Estimates, from a fitted model

For each compound: ML-estimated work function [eV]; ML-estimated polycrystalline bulk modulus [GPa]
AlH6PbBr3N: 4.73, 11.3
Li3FeSiSe2O11: 5.62, 68
HfGe2C2 (Pmmn): 4.33, 126
LiCFN: 4.99, 23.0
CdHgS4C4Sb0.75As3.25 (I-4): 5.21, 16.8
SnH6CNF3: 4.92, 15.5
CH6NGeCl3: 4.98, 10.4
Si2Pd: 4.73, 139